Estimates, from a fitted model

For each compound: ML-estimated average volume per atom [Å³]; ML-estimated energy of formation [eV/atom]; ML-estimated Debye temperature [K]; ML-estimated fusion temperature [K]; ML-estimated highest optical phonon frequency [cm^-1]
MgFe6O10: 10.48, -1.9, 580, 1724, 696
F$_{4}$PdTl$_{2}$: 19.14, -1.7, 156, 752, 480
C9H3BCl4F2O2: 14.57, -0.51, 204, 468, 3108
CuHoP$_{2}$ (No. 129): 16.79, -1.0, 319, 1463, 329
Cs$_{6}$Na$_{3}$Sc$_{2}$P$_{9}$O$_{30}$: 15.71, -2.7, 374, 1240, 1181
K$_{3}$Tl$_{11}$Se$_{16}$: 29.2, -0.46, 133, 755, 207
EuPd$_{5}$ (No. 191): 17.71, -0.41, 256, 1860, 242
LiInBr$_{4}$: 30.2, -1.3, 146, 610, 315